Estimates, from a fitted model

# ML-estimated ε_∞; ML-estimated rigidity modulus [gigapascals]; ML-estimated enthalpy of formation [eV/atom]; ML-estimated fundamental band gap [eV]
Nd4Ho2Pb4O17: 4.84 63 -2.6 2.5
CsInO2: 3.50 26 -1.8 3.5
Al0.41In0.027Ga0.56Au0.003N: 4.68 110 -1.1 3.9
In0.36Ga0.64P: 9.1 44 -0.47 2.1
Fe2Ti2O7: 6.0 80 -2.6 2.0
Br0.04C0.96 (Fmmm): 5.9 75 0.05 2.0
La5Gd2.95Sm0.05O12: 4.09 54 -3.8 5.3
BiSbSSe2 (R-3m): 21.8 22 -0.28 0.48
Sr3Zr2O7: 3.92 78 -3.6 5.1
Pt(ClO3)2: 3.70 13 -0.16 2.9
Zr3Sb2P3Cl9: 5.5 13 -1.4 1.7
CrBr: 5.3 12 -0.68 2.0
TbFe0.9Mn0.1O3: 5.3 80 -2.9 1.9
La4Si2Zn2As2O9: 5.8 55 -2.9 2.1
Cr2B2HgO7: 4.10 65 -2.2 2.8
ScB3O6: 3.17 90 -3.0 6.3
Cd0.86Cu0.14Cr2S4: 7.5 33 -0.9 1.5
Sc0.9Cr0.1I3: 4.81 9 -1.3 2.2
SiBrAs (Cmc21): 5.9 10 -0.49 2.2
MnNb2O8: 5.1 42 -2.3 2.1
BaFe4Cu2Te6O19: 4.71 30 -1.4 2.2
MoN2: 14.5 190 -0.25 1.5
La2Fe2S4.25Se0.75: 9.4 32 -1.6 0.75
LiCd4P3: 11.9 29 -0.34 1.0
Al0.6144Ge0.0256In0.13Ga0.23N (P63mc): 4.60 110 -1.2 4.0
La2Dy2MnS8: 7.0 34 -2.1 1.8
ScHoGe2O7: 3.40 57 -2.9 5.5
GaSiBiO5: 3.90 56 -2.2 3.8
CeHCrO5: 4.26 28 -2.4 2.2
Tm2ZnGe4O12: 3.20 50 -2.5 4.8
CeP12Rh4: 20.0 90 -0.75 0.35
Cd0.7Mn0.3Te: 7.0 13 -0.50 1.9